Machine-learning estimates, not calculations

ML-estimated r2SCAN+rVV10 predicts that B1 ThSe (100) grown on B2 NdCd (100) has a work of separation per unit area of 1.43 J/m2.
ML-estimated r2SCAN+rVV10 predicts that fcc Cu (100) grown on monoclinic Ir4Si5 (001) has a work of separation per unit area of 3.17 J/m2.
ML-estimated r2SCAN+rVV10 gives cubic RuAl (110) grown on trigonal SiO2 (10-10) (remark: this method failed a lab check: work of separation) a work of separation per unit area of 2.71 J/m2.
ML-estimated r2SCAN+rVV10 predicts that hexagonal WC (11-20) grown on β-ZrMo2O8 (20-1) (remark: this method failed a lab check: work of separation) has a work of separation per unit area of 2.09 J/m2.